Estimated by a model fitted to DFT

A substitutional Lu impurity at the Hf site adjacent to a substitutional Mg impurity at the Hf site (Lu_Hf–Mg_Hf) in m-hafnium oxide was studied in ML-predicted HSE (remark: shallow levels aren't counted), where its trap level Et − Ev (0/-) equals 0.94 eV. A substitutional Ag impurity at the C site adjacent to a substitutional N impurity at the C site (Ag_C–N_C) in 4H-silicon carbide (P63mc, hexagonal) was studied in ML-estimated HSE (remark: shallow levels aren't counted), where its trap level Et − Ev (+/0) equals 0.98 eV. Within ML-HSE, a pair made of an iron-for-zinc substitution and a potassium-for-zinc substitution in zincite (OZn) (remark: shallow levels aren't counted) is found to have a trap level Et − Ev (0/-) of 2.34 eV. Te on O's site next to Zr on Si's site in alpha-quartz SiO2 (P3221) was studied in ML-predicted HSE (remark: shallow levels aren't counted), where its trap level Et − Ev (2+/+) equals 1.59 eV. Within estimated HSE, a substitutional B impurity at the Hf site adjacent to a substitutional Ti impurity at the Zr site (B_Hf–Ti_Zr) in ordered Hf0.5Zr0.5O2 (Pc, monoclinic) (alloy with ordered site occupancy) (remark: shallow levels aren't counted) is found to have a trap level Et − Ev (2+/+) of 0.63 eV. A substitutional C impurity at the N site adjacent to a F interstitial (C_N–F_i) in wurtzite gallium nitride (P63mc, hexagonal) was studied in ML-predicted HSE (remark: shallow levels aren't counted), where its trap level Et − Ev (0/-) equals 1.82 eV. Within ML-HSE, an Al vacancy adjacent to a Cu interstitial (V_Al–Cu_i) in alpha-alumina (remark: shallow levels aren't counted) is found to have a trap level Et − Ev (0/-) of 1.96 eV. A substitutional Sr impurity at the Zr site adjacent to a substitutional Ta impurity at the Zr site (Sr_Zr–Ta_Zr) in baddeleyite (zirconia) was studied in estimated HSE (remark: shallow levels aren't counted), where its trap level Et − Ev (-/2-) equals 4.95 eV. Within surrogate HSE, S on O's site next to Si on In's site in bixbyite In2O3 (Ia-3) (remark: shallow levels aren't counted) is found to have a trap level Et − Ev (5+/3+) of 0.81 eV. A substitutional Sn impurity at the Mg site adjacent to a substitutional Te impurity at the O site (Sn_Mg–Te_O) in magnesium oxide (Fm-3m, cubic) was studied in estimated HSE (remark: shallow levels aren't counted), where its trap level Et − Ev (2+/0) equals 4.49 eV. A substitutional Be impurity at the Ge site adjacent to a Ge vacancy (Be_Ge–V_Ge) in α-quartz germanium dioxide (P3121, trigonal) was studied in ML-HSE (remark: shallow levels aren't counted), where its trap level Et − Ev (2-/4-) equals 4.75 eV.